Predictions of a model fitted to DFT

ML-r2SCAN with HSE06's shift run on Si₀.₃₅Hf₀.₃₃Ta₀.₂₂Ti₀.₁O₂.₁₁ glass (remark: a learned potential made the glass; this method failed a lab check) finished: predicted optical band gap Eg from the Tauc plot = 4.6 eV
ML-r2SCAN with HSE06's shift run on Si₀.₄₈P₀.₂₉La₀.₂₃O₂.₀₃ glass (remark: a learned potential made the glass; this method failed a lab check) finished: predicted optical band gap Eg from the Tauc plot = 6.8 eV
ML-r2SCAN with HSE06's shift run on amorphous Hf50La39Al11 oxynitride with 29% N (remark: a learned potential made the glass; this method failed a lab check) finished: predicted optical band gap Eg from the Tauc plot = 3.6 eV
ML-r2SCAN with HSE06's shift run on Al₀.₇₉Hf₀.₁₇Ta₀.₀₄O₁.₆₂₅ glass (remark: a learned potential made the glass; this method failed a lab check) finished: predicted optical band gap Eg from the Tauc plot = 5.5 eV
ML-r2SCAN with HSE06's shift run on Sn₄Te₄₈Ti₄₈ glass (remark: a learned potential made the glass; this method failed a lab check) finished: predicted optical band gap Eg from the Tauc plot = 1.7 eV
ML-r2SCAN with HSE06's shift run on Si₀.₆₂Ca₀.₂₈Nb₀.₁O₁.₇₇ glass (remark: a learned potential made the glass; this method failed a lab check) finished: predicted optical band gap Eg from the Tauc plot = 4.9 eV
ML-r2SCAN with HSE06's shift run on Mg₀.₅₁Nb₀.₄₉OxNy glass (N/(N+O) = 0.28) (remark: a learned potential made the glass; this method failed a lab check) finished: predicted optical band gap Eg from the Tauc plot = 3.5 eV
ML-r2SCAN with HSE06's shift run on amorphous Te72Ta23Nb5 oxide (remark: a learned potential made the glass; this method failed a lab check) finished: predicted optical band gap Eg from the Tauc plot = 3.7 eV
ML-r2SCAN with HSE06's shift run on S₂₀Sc₃₁Te₄₉ glass (remark: a learned potential made the glass; this method failed a lab check) finished: predicted optical band gap Eg from the Tauc plot = 1.3 eV
ML-r2SCAN with HSE06's shift run on Ba₀.₇₈Pb₀.₂₂O glass (remark: a learned potential made the glass; this method failed a lab check) finished: predicted optical band gap Eg from the Tauc plot = 2.8 eV
ML-r2SCAN with HSE06's shift run on amorphous Sb40Se42S18 (remark: a learned potential made the glass; this method failed a lab check) finished: predicted optical band gap Eg from the Tauc plot = 1.5 eV
ML-r2SCAN with HSE06's shift run on B₀.₆₈Si₀.₁₆Al₀.₁₆O₁.₅₈ glass (remark: a learned potential made the glass; this method failed a lab check) finished: predicted optical band gap Eg from the Tauc plot = 7.6 eV
ML-r2SCAN with HSE06's shift run on Sn₀.₅₇Zr₀.₂₇Ge₀.₁₆O₂ glass (remark: a learned potential made the glass; this method failed a lab check) finished: predicted optical band gap Eg from the Tauc plot = 3.3 eV
ML-r2SCAN with HSE06's shift run on P₆₆Se₁₆Te₁₈ glass (remark: a learned potential made the glass; this method failed a lab check) finished: predicted optical band gap Eg from the Tauc plot = 0.9 eV
ML-r2SCAN with HSE06's shift run on amorphous Al59Ni26In15 oxide (remark: a learned potential made the glass; this method failed a lab check) finished: predicted optical band gap Eg from the Tauc plot = 4.0 eV
ML-r2SCAN with HSE06's shift run on amorphous Al24Sb8Se36S32 (remark: a learned potential made the glass; this method failed a lab check) finished: predicted optical band gap Eg from the Tauc plot = 1.8 eV
ML-r2SCAN with HSE06's shift run on amorphous Ti74Ta26 oxide (remark: a learned potential made the glass; this method failed a lab check) finished: predicted optical band gap Eg from the Tauc plot = 4.1 eV
ML-r2SCAN with HSE06's shift run on Se₂₁Si₃₀Te₄₉ glass (remark: a learned potential made the glass; this method failed a lab check) finished: predicted optical band gap Eg from the Tauc plot = 1.3 eV
ML-r2SCAN with HSE06's shift run on Ge₃₁Se₁₀Te₃₁W₂₈ glass (remark: a learned potential made the glass; this method failed a lab check) finished: predicted optical band gap Eg from the Tauc plot = 1.3 eV
ML-r2SCAN with HSE06's shift run on Ti₀.₅₂Si₀.₄₈OxNy glass (N/(N+O) = 0.89) (remark: a learned potential made the glass; this method failed a lab check) finished: predicted optical band gap Eg from the Tauc plot = 3.0 eV
ML-r2SCAN with HSE06's shift run on amorphous In29Sn27W25La19 oxide (remark: a learned potential made the glass; this method failed a lab check) finished: predicted optical band gap Eg from the Tauc plot = 3.8 eV
ML-r2SCAN with HSE06's shift run on La₀.₈₂Ga₀.₁₈O₁.₅ glass (remark: a learned potential made the glass; this method failed a lab check) finished: predicted optical band gap Eg from the Tauc plot = 4.9 eV
ML-r2SCAN with HSE06's shift run on amorphous Sb19As5Se52Ti24 (remark: a learned potential made the glass; this method failed a lab check) finished: predicted optical band gap Eg from the Tauc plot = 1.5 eV
ML-r2SCAN with HSE06's shift run on amorphous Ge5Se81As14 (remark: a learned potential made the glass; this method failed a lab check) finished: predicted optical band gap Eg from the Tauc plot = 1.5 eV
ML-r2SCAN with HSE06's shift run on amorphous Si36As33Se31 (remark: a learned potential made the glass; this method failed a lab check) finished: predicted optical band gap Eg from the Tauc plot = 1.7 eV
ML-r2SCAN with HSE06's shift run on Sb₁₂Se₇₅W₁₃ glass (remark: a learned potential made the glass; this method failed a lab check) finished: predicted optical band gap Eg from the Tauc plot = 1.3 eV
ML-r2SCAN with HSE06's shift run on Si₀.₇₆Zr₀.₁₅Ba₀.₀₉O₁.₉₁ glass (remark: a learned potential made the glass; this method failed a lab check) finished: predicted optical band gap Eg from the Tauc plot = 6.0 eV
ML-r2SCAN with HSE06's shift run on amorphous Ta31Si31Al22Nb16 oxide (remark: a learned potential made the glass; this method failed a lab check) finished: predicted optical band gap Eg from the Tauc plot = 4.6 eV
ML-r2SCAN with HSE06's shift run on Ga₂₈Ge₁₄Se₅₈ glass (remark: a learned potential made the glass; this method failed a lab check) finished: predicted optical band gap Eg from the Tauc plot = 1.6 eV
ML-r2SCAN with HSE06's shift run on Si₀.₄₈Zn₀.₃₈Zr₀.₀₈B₀.₀₆OxNy glass (N/(N+O) = 0.16) (remark: a learned potential made the glass; this method failed a lab check) finished: predicted optical band gap Eg from the Tauc plot = 4.4 eV
ML-r2SCAN with HSE06's shift run on As₂₃Ge₁₆Sn₇Te₅₄ glass (remark: a learned potential made the glass; this method failed a lab check) finished: predicted optical band gap Eg from the Tauc plot = 0.5 eV
ML-r2SCAN with HSE06's shift run on Hf₀.₇B₀.₂₂Zr₀.₀₈OxNy glass (N/(N+O) = 0.31) (remark: a learned potential made the glass; this method failed a lab check) finished: predicted optical band gap Eg from the Tauc plot = 3.8 eV